Predictions of a model fitted to DFT for possibly hypothetical materials

With ML-r2SCAN meta-GGA, we obtain for Y₂Pt₆ZnB in R3̄m a density of 14 g/cm³.

Calculations on NaSmSn3Te2S6 in C2 with ML-r²SCAN+rVV10 yield a density of 4.6 g/cm³.

Calculations on Li₈Mo₃WCl₂₄ in I4/mmm with ML-r2SCAN meta-GGA yield a density of 2.8 g/cm³.

With ML-r2SCAN meta-GGA, we obtain for Sc₃ZnAl₃ in Imm2 a density of 3.4 g/cm³.

With ML-r2SCAN meta-GGA, we obtain for LuLa3Sn2 in Imma a density of 7.2 g/cm³.

Calculations on KVO3 in C2/m with ML-HSE06 hybrid DFT yield a density of 2.8 g/cm³.

Calculations on Nb₅In₂As₅Se₃ in Pnma with ML-r2SCAN meta-GGA yield a density of 7.1 g/cm³.

With ML-r2SCAN meta-GGA, we obtain for LiLa4In6Al6 in Im-3m a density of 5.7 g/cm³.

With ML-r²SCAN+rVV10, we obtain for C₁₆H₉NO₆ in Pc a density of 1.6 g/cm³.

Calculations on Nb₂Hf₂C₃ in C2/m with ML-r2SCAN meta-GGA yield a density of 10 g/cm³.

Calculations on Nd₂TlPd₂Pb in P4̄m2 with ML-r2SCAN meta-GGA yield a density of 10 g/cm³.

Calculations on V8Si3O16 in P-4m2 with ML-r²SCAN+U yield a density of 4.5 g/cm³.